Estimated by a model fitted to DFT

GeO₂ (germanium(IV) oxide) (P4₂/mnm), migration of the niobium interstitial, rutile, net charge +5 by ML-predicted HSE06 hybrid DFT => migration barrier 1.54 eV
TaN (P-6m2), Cr migration by the vacancy mechanism, WC-type, on N's site, paired with a vacancy of N by estimated r2SCAN meta-GGA => migration barrier 4.95 eV
MgO (magnesium monoxide) (Fm3̄m), migration of the bismuth interstitial, rock-salt, singly positive by ML-r2SCAN meta-GGA => migration barrier 1.08 eV
BAs (boron monoarsenide) (F4̄3m), cadmium–vacancy pair moving on the boron sublattice, zinc-blende, doubly positive by estimated HSE06 hybrid DFT => migration barrier 3.51 eV
ZnTe (F-43m), As migration by the interstitial mechanism, zinc-blende, charge -1 by ML-estimated HSE06 hybrid DFT => migration barrier 0.64 eV
HfO₂ (hafnium(IV) oxide) (Pca2₁), migration of the carbon interstitial, polar orthorhombic, doubly positive by surrogate r2SCAN meta-GGA => migration barrier 1.06 eV
CaF₂ (calcium difluoride) (Fm3̄m), sulfur–vacancy pair moving on the fluorine sublattice, fluorite-type, net charge 0 by surrogate HSE06 hybrid DFT => migration barrier 1.8 eV
Sc2O3 (Ia-3), F migration by the vacancy mechanism, bixbyite, on O's site, paired with a vacancy of O, charge +1 by ML-estimated HSE06 hybrid DFT => migration barrier 2.3 eV
GaAs (gallium monoarsenide) (F4̄3m), migration of the iron interstitial, zinc-blende, net charge 0 by surrogate HSE06 hybrid DFT => migration barrier 0.54 eV
SnO2 (P42/mnm), vanadium migration by the interstitial mechanism, rutile, charge +2 by surrogate r2SCAN meta-GGA => migration barrier 0.97 eV
SiC (F-43m), Zr migration by the interstitial mechanism, 3C, charge 0 by ML-predicted r2SCAN meta-GGA => migration barrier 1.75 eV
AlAs (aluminium arsenide) (F4̄3m), molybdenum–vacancy pair moving on the aluminum sublattice, zinc-blende, net charge 0 by surrogate r2SCAN meta-GGA => migration barrier 2.1 eV
MoS₂ (moly disulfide) (P6₃/mmc), migration of the vanadium interstitial, bulk 2H, triply positive by ML-r2SCAN meta-GGA => migration barrier 1.29 eV
HfSiO₄ (hafnium(IV) silicate) (I4₁/amd), migration of the manganese interstitial, zircon-type, singly positive by surrogate r2SCAN meta-GGA => migration barrier 0.51 eV
Al₂O₃ (aluminum(III) oxide) (C2/m), migration of the arsenic interstitial, θ-phase, triply positive by ML-estimated r2SCAN meta-GGA => migration barrier 1.14 eV
ZrO2 (P42/nmc), Ag migration by the interstitial mechanism, tetragonal, charge +2 by ML-predicted r2SCAN meta-GGA => migration barrier 1.93 eV
CdTe (F-43m), Se migration by the vacancy mechanism, zinc-blende, on Te's site, paired with a vacancy of Te, charge 0 by ML-estimated r2SCAN meta-GGA => migration barrier 1.62 eV
Ag (Fm-3m), Ca migration by the vacancy mechanism, fcc, on Ag's site, paired with a vacancy of Ag by estimated r2SCAN meta-GGA => migration barrier 0.8 eV
TaC (tantalum(IV) carbide) (Fm3̄m), vanadium–vacancy pair moving on the carbon sublattice, rock-salt by ML-r2SCAN meta-GGA => migration barrier 4.22 eV
Nb (columbium) (Im3̄m), boron–vacancy pair moving on the niobium sublattice, bcc by ML-r2SCAN meta-GGA => migration barrier 1.18 eV
Ta (Im-3m), Li migration by the vacancy mechanism, bcc, on Ta's site, paired with a vacancy of Ta by ML-estimated r2SCAN meta-GGA => migration barrier 0.78 eV
Ru (elemental ruthenium) (P6₃/mmc), boron–vacancy pair moving on the ruthenium sublattice, hcp by surrogate r2SCAN meta-GGA => migration barrier 1.59 eV
ZnS (zinc monosulfide) (F4̄3m), migration of the cobalt interstitial, zinc-blende, triply positive by estimated r2SCAN meta-GGA => migration barrier 1.09 eV
C (carbon) (Fd3̄m), hafnium–vacancy pair moving on the carbon sublattice, diamond-cubic, doubly positive by surrogate r2SCAN meta-GGA => migration barrier 9.4 eV